Surrogate-model predictions

crystal & space group & system & theory & result \\
\hline
4H-SiC & P63mc & Cl on C's site next to O on C's site & ML-estimated hybrid DFT (HSE06) & binding energy E$_{b}$ for Cl$_{\mathrm{C}}$ (q = 0) + O$_{\mathrm{C}}$ (q = 0) → (Cl$_{\mathrm{C}}$-O$_{\mathrm{C}}$) (q = 0) (isolated defects minus complex) 1.25 eV \\
diamond cubic Si & No. 227 & Pd–Cl complex (Pd$_{\mathrm{Si}}$–Cl$_{\mathrm{i}}$) & estimated hybrid DFT (HSE06) & binding energy E$_{b}$ for Pd$_{\mathrm{Si}}$ (q = 0) + Cl$_{\mathrm{i}}$ (q = +1) → (Pd$_{\mathrm{Si}}$-Cl$_{\mathrm{i}}$) (q = +1) (isolated defects minus complex) 0.98 eV \\